These calculated values have been blurred a little, so none is exact.

As for N on O's site next to Ti on Hf's site in HfO2 (Pca21), the lowest energy found relative to the nearest pair (charge -1, 4.07 Å apart) with approximate DFT (r2SCAN) comes out at 0.13 eV.
For a vacancy–aluminum defect pair (V$_\text{O}$–Al$_\text{Sn}$) in tetragonal rutile tin dioxide, approximate DFT (r2SCAN) gives the lowest energy found relative to the nearest pair (charge +1, 4.26 Å apart) as 0.61 eV.
Next is a tin–sulfur defect pair (Sn$_\text{Zn}$–S$_\text{O}$) in B4 zinc oxide, where approximate DFT (r2SCAN) puts the lowest energy found relative to the nearest pair (charge +2, 4.57 Å apart) at 0.1 eV.
For the lowest energy found relative to the nearest pair (charge 0, 5.55 Å apart) for a phosphorus–boron defect pair (P$_\text{Ge}$–B$_\text{Ge}$) in zinc-blende SiGe (ordered alloy structure), the approximate DFT (r2SCAN) value is about 0.09 eV.
